Surrogate-model predictions

We ran ML-r2SCAN+rVV10 on TiSe2(0001) deposited on Hf(10-10) and found that its work of separation is 2.29 J m⁻². When PbF4(001) deposited on tetragonal GeO2(100) is calculated with ML-r2SCAN+rVV10, the work of separation is 0.64 J m⁻². When Pm-3m VIr3(110) on Im-3m Mo(110) is calculated with ML-r2SCAN+rVV10, the work of separation is 5.58 J m⁻². When TaO2(100) deposited on SnO2(101) is calculated with ML-r2SCAN+rVV10 (remark: this method failed a lab check: work of separation), the work of separation is 3.56 J m⁻². We ran ML-r2SCAN+rVV10 on FeSn(0001) deposited on Si(100) (remark: this method failed a lab check: work of separation) and found that its work of separation is 2.84 J m⁻². When Ag2F(10-10) deposited on NaI(110) is calculated with ML-r2SCAN+rVV10 (remark: this method failed a lab check: work of separation), the work of separation is 0.7 J m⁻². We ran ML-r2SCAN+rVV10 on ZrCoBi(110) deposited on GeF2(011) and found that its work of separation is 1.36 J m⁻². We ran ML-r2SCAN+rVV10 on SrRuO3(010) deposited on NdCd(110) and found that its work of separation is 3.95 J m⁻². We ran ML-r2SCAN+rVV10 on LaPt2(100) deposited on LaTaO4(001) (remark: this method failed a lab check: work of separation) and found that its work of separation is 1.93 J m⁻². We ran ML-r2SCAN+rVV10 on Pm-3m PrCd(100) on Pbam Ru5Si3(010) and found that its work of separation is 3.81 J m⁻². When Ru5Si3(010) deposited on Co2FeGa(111) is calculated with ML-r2SCAN+rVV10, the work of separation is 4.78 J m⁻². We ran ML-r2SCAN+rVV10 on Pm-3m Ti3InN(110) on F-43m BN(110) (remark: this method failed a lab check: work of separation) and found that its work of separation is 2.6 J m⁻². We ran ML-r2SCAN+rVV10 on P-3m1 Sb2Te(0001) on I4/mmm Ba4Sb2O(001) (remark: this method failed a lab check: work of separation) and found that its work of separation is 0.48 J m⁻². We ran ML-r2SCAN+rVV10 on a Zn(0001) coating on La2O3(0001) (A-type sesquioxide structure) (remark: this method failed a lab check: a work of adhesion's change between two substrates) and found that its work of separation is 0.62 J m⁻². We ran ML-r2SCAN+rVV10 on B13C2(0001) deposited on HfS2(0001) (remark: this method failed a lab check: work of separation) and found that its work of separation is 1.17 J m⁻². We ran ML-r2SCAN+rVV10 on TiTc(100) deposited on Ca2Si(100) (remark: this method failed a lab check: work of separation) and found that its work of separation is 2.16 J m⁻².